Approximate values from a learned model for real and hypothetical materials (not first-principles results)

1. Rb2SnTe2S (P1, #1): ML-r2SCAN and r2SCAN+rVV10 high-frequency dielectric constant ε_∞ 4.5
2. BaWO4 (P2/c, #13), (100) surface, from the bulk band edges: ML-HSE06 IP 7.0 eV
3. monolayer MoSe2 on Zn(10-10): ML-r2SCAN+rVV10 with HSE06 band edges (remark: this method failed a lab check) Schottky barrier to the conduction band 0.7 eV
4. La2Mn3Sb4S12 (P-1, #2), (011) surface: ML-r2SCAN specific surface energy 0.4 J/m2